Surrogate-model predictions

At the estimated r2SCAN+rVV10 level, hexagonal NbN(10-10)/orthorhombic AuSn4(010) shows an ideal work of separation of 0.97 J/m^2.
According to estimated r2SCAN+rVV10, a film of Ce(001) on Ca-terminated CaSnO3(010) (orthorhombic perovskite structure) (remark: this method failed a lab check: a work of adhesion's change between two substrates) has an ideal work of separation of 1.65 J/m^2.
According to estimated r2SCAN+rVV10, Bi(0001) on MgCO3(10−14) (calcite structure) (remark: this method failed a lab check: a work of adhesion's change between two substrates) has an ideal work of separation of 0.26 J/m^2.
At the estimated r2SCAN+rVV10 level, pyrochlore-type La2Zr2O7(110)/orthorhombic BaNb2O6(010) shows an ideal work of separation of 0.81 J/m^2.
At the estimated r2SCAN+rVV10 level, CsCl-type TiRe(111)/C15 PrPt2(100) shows an ideal work of separation of 4.06 J/m^2.
At the estimated r2SCAN+rVV10 level, hexagonal Ta2GaC(0001)/cubic ZrMo2(111) shows an ideal work of separation of 6.21 J/m^2.
According to estimated r2SCAN+rVV10, Pm-3m CuAu3(111) on P6/mmm NdGa2(0001) has an ideal work of separation of 2.7 J/m^2.
At the estimated r2SCAN+rVV10 level, tetragonal Sn(110)/tetragonal PbTiO3(210) (remark: this method failed a lab check: work of separation) shows an ideal work of separation of 0.87 J/m^2.
According to estimated r2SCAN+rVV10, Ba(110) on Si-ended V3Si(111) (A15 structure) (remark: this method has passed no lab check, and failed one on pairs that react) has an ideal work of separation of 1.85 J/m^2.
At the estimated r2SCAN+rVV10 level, tetragonal Hf2Ge(112)/full-Heusler Co2FeAl(111) shows an ideal work of separation of 4.11 J/m^2.
According to estimated r2SCAN+rVV10, tetragonal VNi3(001)/cubic V3Ge(100) has an ideal work of separation of 5.04 J/m^2.
According to estimated r2SCAN+rVV10, tetragonal Ta2B(001)/ilmenite-type CaSnO3(01-12) (remark: this method failed a lab check: work of separation) has an ideal work of separation of 2.8 J/m^2.
At the estimated r2SCAN+rVV10 level, pyrochlore Bi2Ir2O7(100)/cubic Laves phase YRh2(100) shows an ideal work of separation of 4.51 J/m^2.
At the estimated r2SCAN+rVV10 level, rock-salt NbN(100)/monoclinic SrGa4O7(001) (remark: this method failed a lab check: work of separation) shows an ideal work of separation of 1.84 J/m^2.
According to estimated r2SCAN+rVV10, Pm-3m YbHg(100) on Pm-3n V3Si(100) has an ideal work of separation of 2.4 J/m^2.
According to estimated r2SCAN+rVV10, P63/mmc Ti(0001) on P4/nmm CaHCl(001) (remark: this method failed a lab check: work of separation) has an ideal work of separation of 0.59 J/m^2.
At the estimated r2SCAN+rVV10 level, cubic TiN(100)/body-centered cubic Li(110) shows an ideal work of separation of 1.48 J/m^2.
At the estimated r2SCAN+rVV10 level, fcc Cu(110)/orthorhombic Cu2SnTe3(101) shows an ideal work of separation of 1.89 J/m^2.
According to estimated r2SCAN+rVV10, Fm-3m TiN(100) on Immm Rb2PtS2(011) (remark: this method failed a lab check: work of separation) has an ideal work of separation of 0.48 J/m^2.
At the estimated r2SCAN+rVV10 level, a film of Pt(111) on TiAl-terminated Ti3AlC(111) (antiperovskite structure) (remark: this method has passed no lab check, and failed one on pairs that react) shows an ideal work of separation of 5.94 J/m^2.
At the estimated r2SCAN+rVV10 level, I41md TaAs(001) on F-43m AlP(100) (remark: this method failed a lab check: work of separation) shows an ideal work of separation of 3.24 J/m^2.
At the estimated r2SCAN+rVV10 level, InSe(0001) (P63/mmc)/1:2 ordered perovskite Ba3MgNb2O9(11-20) shows an ideal work of separation of 0.38 J/m^2.
According to estimated r2SCAN+rVV10, cubic NiAl(110)/hexagonal K3Bi(0001) (remark: this method failed a lab check: work of separation) has an ideal work of separation of 0.69 J/m^2.
According to estimated r2SCAN+rVV10, P63/mmc Ti3SiC2(0001) on Cmcm ScGe2(010) has an ideal work of separation of 4.7 J/m^2.
At the estimated r2SCAN+rVV10 level, face-centered cubic Al(110)/monoclinic Pd5B2(100) shows an ideal work of separation of 3.89 J/m^2.
At the estimated r2SCAN+rVV10 level, a film of Al3Sc(111) on LaOCl(001) (matlockite structure) (remark: this method failed a lab check: a work of adhesion's change between two substrates) shows an ideal work of separation of 0.37 J/m^2.
At the estimated r2SCAN+rVV10 level, a film of Rh(111) on MoO2(100) (tugarinovite structure) (remark: this method has passed no lab check, and failed one on pairs that react) shows an ideal work of separation of 2.14 J/m^2.
At the estimated r2SCAN+rVV10 level, Pm-3m SrTl(100) on Fm-3m SrS(100) (remark: this method failed a lab check: work of separation) shows an ideal work of separation of 0.56 J/m^2.
According to estimated r2SCAN+rVV10, orthorhombic PdSi(011)/tetragonal Ba2PbO4(110) (remark: this method failed a lab check: work of separation) has an ideal work of separation of 2.14 J/m^2.
According to estimated r2SCAN+rVV10, P63/mmc Cr2AlC(0001) on P63/mmc CuS(0001) has an ideal work of separation of 4.46 J/m^2.
According to estimated r2SCAN+rVV10, L12 Ni3Si(100)/tetragonal CuAl2(101) has an ideal work of separation of 4.34 J/m^2.
According to estimated r2SCAN+rVV10, rhombohedral Sb2Te2Se(0001)/cubic SrF2(111) has an ideal work of separation of 0.25 J/m^2.